Formula	Space group	System	Theory	Remark	Energy of defect formation with the Fermi level at the gap centre [eV]
Na4GeO4	P-1	Mg on Na's site, in the growth that favours it most	ML-r2SCAN with HSE06 band edges	further charges may be stable	-0.31